# Properties predicted by machine learning for possibly hypothetical materials

When amorphous Si-B-Al-O-N (cation ratio Si:B:Al = 59:31:10, N/(N+O) = 0.59) is calculated with ML-r2SCAN+rVV10 (remark: a learned potential made the glass), the Young modulus is 154 GPa.

When amorphous B-Si-La-O-N (cation ratio B:Si:La = 69:26:5, N/(N+O) = 0.43) is calculated with ML-r2SCAN+rVV10 (remark: a learned potential made the glass), the Young modulus is 79 GPa.